These notes report only estimates from a machine-learned model of what the named methods would give, not calculations or measurements. Some random noise has been added.

In the case of a defect pair in hafnon, HfSiO4 with an extra H atom between lattice sites next to substitutional Zr on the Hf site, the neutral-pair binding energy (positive when the pair is more stable than its separate neutral parts) from surrogate HSE06 is about 1.5 eV.
Within surrogate HSE06, the complex binding energy (sum of the two neutral formation energies minus that of the neutral pair) for an interstitial H atom as a nearest neighbour of the F monovacancy in fluorite CaF2 comes to about 1.61 eV.
Next is In0.5Ga0.5As, with In and Ga in alternate (001) planes (the real alloy is mostly random) containing the Mn interstitial and the N_i defect as nearest neighbours, where surrogate HSE06 puts the binding energy (drop in energy from two distant neutral defects to one neutral pair) at 3.12 eV.
Our surrogate HSE06 estimate of the pair binding energy for a defect pair in zinc-blende CdTe with Au at an interstitial site next to substitutional B on the Cd site (remark: all defects neutral) is about 1.4 eV.
Density functional theory with surrogate HSE06 puts the neutral binding energy (referenced to the two isolated neutral defects, positive if pairing is favoured) for the 1NN complex of one Zr atom in an interstitial position with C at a site normally held by O in Hf0.5Zr0.5O2 in hafnia's polar orthorhombic form, with Hf and Zr in alternate (001) planes at 5.4 eV.
Q: What is the surrogate HSE06 binding energy (energy released when two neutral defects form a neutral pair) for the 1NN complex of the Ag_B substitutional defect with a single Bi atom replacing N in bulk hexagonal BN? A: about 4.86 eV.
Note on the Bi_N substitutional defect paired with a single B interstitial at nearest-neighbour distance in AlN (P63mc): binding energy (energy released when two neutral defects form a neutral pair) with surrogate HSE06 is 0.8 eV.
If you need the defect-pair binding energy (all species neutral, positive for attraction) for α-Al2O3 containing one C atom in place of a host O atom and one W atom in place of a host Al atom as nearest neighbours, surrogate HSE06 gives 4.0 eV.
